Machine-learning estimates, not calculations

[ML-estimated HSE06] monoclinic HfO2, 1NN complex of one Fe atom in an interstitial position with Sr on the Hf sublattice: energy released by the reaction Sr_Hf(0) + Fe_i(+3) → Sr_Hf–Fe_i(+3) = 0.91 eV
[ML-estimated HSE06] 4H-SiC (P63mc), interstitial F next to interstitial vanadium (V, which isn't a vacancy): binding energy Eb for F(i)⁻¹ + vanadium(i)⁺² -> (F(i)–vanadium(i))⁺¹ (energy released on pairing) = 1.65 eV
[ML-HSE06] monoclinic ZrO2, Cl on O's site next to Cu on Zr's site (remark: shallow levels aren't counted): transition level above valence band (0/-1) = 1.83 eV
[ML-estimated HSE06] α-quartz SiO2, C on O's site next to interstitial N: binding energy of the +3 complex = 2.01 eV